Properties predicted by machine learning for real and hypothetical materials:

ML-r²SCAN run on AsSc3Te2 (Immm) finished: Debye temperature of the mean phonon frequency = 286 K